Within ML-r2SCAN with HSE06's shift, amorphous Se0.49Ge0.43S0.08 (remark: a learned potential made the glass; this method failed a lab check) is found to have an estimated optical band gap (Tauc) of 1.22 eV.

amorphous Al0.76W0.16La0.08Ox was studied in ML-r2SCAN with HSE06's shift (remark: a learned potential made the glass; this method failed a lab check), where its estimated optical band gap (Tauc) equals 4.45 eV.

amorphous Hf0.64Zr0.14Al0.13Ti0.09O1.94 was studied in ML-r2SCAN with HSE06's shift (remark: a learned potential made the glass; this method failed a lab check), where its estimated optical band gap (Tauc) equals 4.44 eV.

Within ML-r2SCAN with HSE06's shift, amorphous As30Ge37Se33 (remark: a learned potential made the glass; this method failed a lab check) is found to have an estimated optical band gap (Tauc) of 0.79 eV.

Within ML-r2SCAN with HSE06's shift, amorphous Ti0.66Si0.21La0.13O1.94 (remark: a learned potential made the glass; this method failed a lab check) is found to have an estimated optical band gap (Tauc) of 4.24 eV.

amorphous Ta71Ge18Ti11 oxide was studied in ML-r2SCAN with HSE06's shift (remark: a learned potential made the glass; this method failed a lab check), where its estimated optical band gap (Tauc) equals 4.60 eV.

amorphous Se0.48Te0.35Hf0.17 was studied in ML-r2SCAN with HSE06's shift (remark: a learned potential made the glass; this method failed a lab check), where its estimated optical band gap (Tauc) equals 1.09 eV.

amorphous Si77Y12Al11 oxide was studied in ML-r2SCAN with HSE06's shift (remark: a learned potential made the glass; this method failed a lab check), where its estimated optical band gap (Tauc) equals 6.70 eV.